KLaS2 (P63/mmc) / ML-DFT (r2SCAN) / average phonon frequency 156 cm-1
K2Se3O10 (C2/c, monoclinic) / ML-DFT (r2SCAN) / hole Fröhlich coupling constant 18.0
Cu2RhSb2 (C2/m) / ML-r²SCAN+rVV10 / ρλ product along the best axis 10.8 ×10⁻¹⁶ Ω m²
TlPb8O4Br9 (P4/n, tetragonal) / ML-r²SCAN+rVV10 / valence band DOS mass 5.6 mₑ
SrLu2Te4 (P2/m, monoclinic) / ML-r²SCAN + SOC / valence-band spin-splitting coefficient α 0.0000 eV Å
LaNaSbO (P4/nmm) / ML-DFT (r2SCAN) / position of the reflectivity dip 613 nm
Mg(0001)–Al-ended LiAlO2(101) interface / ML-r²SCAN+rVV10 (remark: this method failed a lab check) / Young's contact angle 37 °
MgGe7 (P-43m, cubic), 300 K / ML-DFT (r2SCAN) / median mean free path of heat carriers 213 nm
Y2LaCeN4 (P2/m, monoclinic) / ML-DFT (r2SCAN) / Im ε_inter at ħω = 1 eV 3.00
RbSbS2 (R-3m) / ML-r²SCAN+rVV10 / largest gap in the vibrational density of states (VDOS) 13 cm-1
Hf-Se-In glass (37 at.% Se and 23 at.% In, balance Hf) / ML-r²SCAN+rVV10 (remark: a learned potential made the glass) / mean bond distance 2.807 Å
Rh2MoTa3 (P4/mmm, tetragonal) / ML-DFT (r2SCAN) / density 14.7 g/cm^3